# Predictions of a model fitted to DFT for real and hypothetical materials (not simulated directly)

When KBaP (P4/nmm) is calculated with ML-r2SCAN meta-GGA, the average lattice thermal conductivity κL at 300 K without isotope scattering (Boltzmann transport equation, r2SCAN) is 1.21 W/m·K.
When K3Li3P2 (R3) (at 300 K) is calculated with ML-r2SCAN meta-GGA, the isotopically pure lattice thermal conductivity is 1.19 W/m·K.